# Properties predicted by machine learning for possibly hypothetical materials

When Al1 Sr2 Zn7 [P-4m2] is calculated with ML-r²SCAN, the elastic modulus is 71 GPa. We ran ML-r²SCAN on Fe3NiSi4 [R3] and found that its elastic modulus is 325 GPa. We ran ML-r²SCAN+rVV10 on Cs14 K9 Pd1 Po28 Ta7 [P4nc] and found that its elastic modulus is 16.7 GPa. We ran ML-r²SCAN on Ir4 Si12 Y3 [Cmce] and found that its elastic modulus is 238 GPa.